Machine-learning estimates, not calculations

[ML-r2SCAN+rVV10] YPd3(111) grown on SnSe(010) [Cmcm] (remark: this method failed a lab check: work of separation): work of separation = 1.64 J/m²
[ML-r2SCAN+rVV10] MoP(10-11) grown on PdGe(011): work of separation = 2.52 J/m²
[ML-r2SCAN+rVV10] Pnma ZrPtGe(001) on Pm-3n V3Si(100): work of separation = 3.88 J/m²
[ML-r2SCAN+rVV10] NbSi2(10-10) grown on YbPd(110): work of separation = 2.78 J/m²
[ML-r2SCAN+rVV10] R-3 CaSnF6(01-12) on Pnna BiTaO4(010): work of separation = 0.2 J/m²
[ML-r2SCAN+rVV10] La(111)/Ta2C(01−12) (anti-CdI2 structure) (remark: this method has passed no lab check, and failed one on pairs that react): work of separation = 3 J/m²
[ML-r2SCAN+rVV10] P4/mcc NbTe4(100) on Fm-3m HfC(100): work of separation = 0.8 J/m²
[ML-r2SCAN+rVV10] Im-3m W(100) on Fm-3m ThGe(100): work of separation = 4.58 J/m²
[ML-r2SCAN+rVV10] CuAu(101)/V-terminated V3Si(111) (A15 structure) (remark: this method has passed no lab check, and failed one on pairs that react): work of separation = 3.49 J/m²
[ML-r2SCAN+rVV10] Pnnm Zr2Se(010) on Fm-3m Ir(111): work of separation = 4.56 J/m²
[ML-r2SCAN+rVV10] Al(110) grown on HfPdSn(110) (remark: this method failed a lab check: work of separation): work of separation = 2.23 J/m²
[ML-r2SCAN+rVV10] CoSn2(110) grown on YCo5(11-21): work of separation = 2.99 J/m²